These calculated values have been blurred a little, so none is exact

| compound | symmetry | system | method | remark | result |
|---|---|---|---|---|---|
| monoclinic HfO₂ | P2₁/c | Ti–vacancy complex (Ti_Hf–v_Hf) | approximate HSE06 | the host may rearrange around Ti_Hf–v_Hf(-1); the host may rearrange around Ti_Hf–v_Hf(-2); Ti_Hf–v_Hf can rearrange into a lower defect | (1−/2−) double acceptor level above the valence band 1.98 eV |
| GaAs | - | Be–Zn complex (Be_Ga–Zn_Ga) | approximate HSE06 | - | binding energy for neutral pair from neutral constituents (energy cost of separating the pair) -0.36 eV |
| 4H-SiC | P63mc | Cl on C's site next to Mg on Si's site | approximate HSE06 | - | (1+/0) donor level above the valence band 2.41 eV |
| ordered Hf₀.₅Zr₀.₅O₂ | Pc | Al–Ga complex (Al_Hf–Ga_Hf), long-range-ordered alloy | approximate HSE06 | some electrons of Al_Hf–Ga_Hf(-4) may be the host's own; Al_Hf–Ga_Hf(-4) may not be converged | (2−/4−) transition level below the conduction band 0.14 eV |